Calculated results with some random noise added

gallium nitride, Ga self-interstitial adjacent to B replacing Ga; approximate HSE06; binding energy (positive if they attract) (between neutral defects) 3.9 eV